Crystal, Symmetry, Case, Method, Ionization potential [eV]
AgEu(C2O4)(SO3)·3H2O, P-1, "(01-1) surface, from the bulk band edges", ML-r2SCAN+rVV10, 6.14
calcium selenide CaSe3, P2_1/m, "(10-1)-oriented surface, from the bulk band edges", ML-HSE06 hybrid DFT, 5.24
FeTe2, Pnnm, "(010) surface, from the bulk band edges", ML-r2SCAN meta-GGA, 4.58
lithium radium tungsten oxide LiRa3WO6, C2/c, "(010)-oriented surface, from the bulk band edges", ML-r2SCAN meta-GGA, 1.81
RbAsO3, Pbcm, "(010) surface, from the bulk band edges", ML-r2SCAN meta-GGA, 7.18
(001)-oriented ordered In0.25Ga1.75Se5 surface, Cm, from the bulk band edges, ML-r2SCAN meta-GGA, 5.44
(101)-oriented Cs2TeAt6 surface, P4/mnc, from the bulk band edges, ML-r2SCAN+rVV10, 5.56
(100)-oriented Li2In4P6O18·2H2O surface, P-1, from the bulk band edges, ML-r2SCAN meta-GGA, 7.67
(120)-oriented ordered LiSn0.5Ge0.5S2 surface, Pmn2_1, from the bulk band edges, ML-r2SCAN meta-GGA, 5.57
francium tantalum oxide Fr2TaO5, C2/c, "(100)-oriented surface, from the bulk band edges", ML-r2SCAN+U, 4.43
(001)-oriented B2CuO4 surface, P4/ncc, from the bulk band edges, ML-r2SCAN meta-GGA, 7.33
gadolinium vanadium oxide GdVO4, I4_1/a, "(001)-oriented surface, from the bulk band edges", ML-HSE06 hybrid DFT, 8.36
copper lead oxide Cu4PbO5, I4/m, "(001)-oriented surface, from the bulk band edges", ML-r2SCAN meta-GGA, 4.25
Sr2Ga2Te5, Cc, "(010) surface, from the bulk band edges", ML-r2SCAN+rVV10, 4.99
thallium gallium oxide TlGaO3, Pcca, "(012)-oriented surface, from the bulk band edges", ML-HSE06 hybrid DFT, 7.94
aluminum copper silver sulfide Al3CuAgS5, C222_1, "(100)-oriented surface, from the bulk band edges", ML-HSE06 hybrid DFT, 6.14